Crystal  Symmetry  Theory  Result
TiOTe  P213  ML-r2SCAN  hole effective mass 0.58 mₑ
NaYP2S6  P-1  ML-r2SCAN  hole effective mass 2.00 mₑ
Ge2MoO6  C2/m  ML-r²SCAN+rVV10  hole effective mass 3.02 mₑ
AgMnI3  C2/m  ML-r²SCAN+U+rVV10  hole effective mass 1.55 mₑ
Li3SrAuN2  I41md  ML-r2SCAN  hole effective mass 1.45 mₑ
Sr2RuC18H18Br6  P-1  ML-r²SCAN+rVV10  hole effective mass 7.2 mₑ
SiSnGe3Se6  P-1  ML-r²SCAN+rVV10  hole effective mass 0.87 mₑ
RbK2Ag3Te2  R-3m  ML-r²SCAN+rVV10  hole effective mass 0.64 mₑ
Li2Ga2Se3S  C2  ML-r2SCAN  hole effective mass 0.78 mₑ
C18H46Cl2I2O2Sb2  P-1  ML-r²SCAN+rVV10  hole effective mass 10.8 mₑ
CaIn2O4  Fd-3m  ML-r²SCAN+rVV10, averaged at 300 K  average effective mass of holes 3.7 mₑ
CaPr2ZnO5  I4/mcm  ML-r2SCAN  hole effective mass 1.32 mₑ
C2H10MoN2O10Cr2  C2/c  ML-r²SCAN+U+rVV10  hole effective mass 16.1 mₑ
Mo2TeO6  P42/mnm  ML-r²SCAN+U  hole effective mass 1.70 mₑ
CsMo3I3Cl4  P-31c  ML-r²SCAN+U+rVV10  hole effective mass 8.7 mₑ
PbCeF6  P2/c  ML-r²SCAN+rVV10  hole effective mass 2.11 mₑ